Estimates, from a fitted model

For each compound: ML-estimated static dielectric constant; ML-estimated thermal conductivity [W/(m K)]; ML-estimated isotropic shear modulus [GPa]; ML-estimated average volume per atom [Å³]
KAsTeO₆ (No. 227), 8.4, 4.3, 44.2, 14.05
MgSb₂S₆, 21.8, 1.9, 18.7, 22.9
Ba₆Lu₂Ti₃.₉₅Dy₀.₀₅O₁₇, 33.0, 1.7, 69, 14.82
SrRuO₄Br, 10.7, 2.1, 24.3, 16.63
Sr₃Ca₇Nb₈O₃₀, 42.3, 1.3, 66, 12.82
Ca₂FeBiO₅, 19.3, 2.9, 41.3, 14.18
V₂RuO₇, 13.4, 3.9, 32.2, 13.70
Ag₂S₂O₇, 9.7, 1.2, 12.4, 12.72